Estimated by a model fitted to DFT

crystal  method  work of separation [J/m²]
Y2C (10-14) on a TbMg (100) substrate  ML-estimated r2SCAN+rVV10  2.07
ZrB2 (10-11) on a NbSi2 (0001) substrate  ML-estimated r2SCAN+rVV10  3.52